Surrogate-model predictions

FeNi3(100)/PdHg(111) stack
functional: ML-predicted r²SCAN+rVV10
interfacial work of separation: 3.04 J/m2